* monoclinic Ba4Ge3Si (Pm): ML-r²SCAN formation energy per atom -0.65 eV/atom
* orthorhombic GeTeSe4 (Cmc21): ML-r²SCAN formation energy per atom -0.11 eV/atom
* orthorhombic Ca4Ni13N4 (Cmmm): ML-r²SCAN formation energy per atom -0.31 eV/atom
* tetragonal La2ZnGa (P4/mmm): ML-r²SCAN formation energy per atom -0.47 eV/atom
* rhombohedral Be3AgSbO6 (R-3c): ML-r²SCAN formation energy per atom -2.06 eV/atom
* marcasite-type NaO2: ML-r²SCAN+rVV10 formation energy per atom -0.88 eV/atom
* monoclinic Cu3Ge4S10(SH)2 (C2/c): ML-r²SCAN+U+rVV10 formation energy per atom -0.31 eV/atom
* K3CoO3 (P63/m): ML-r²SCAN+U formation energy per atom -1.46 eV/atom
* YSF (P4/nmm): ML-r²SCAN formation energy per atom -3.35 eV/atom
* triclinic Sr2PuO5(OH) (P1): ML-r²SCAN formation energy per atom -2.62 eV/atom
* tetragonal CaNiF4 (I4/mcm): ML-r²SCAN+U formation energy per atom -3.22 eV/atom
* monoclinic La2Ni3Sn2Pt9 (Pm): ML-r²SCAN formation energy per atom -0.64 eV/atom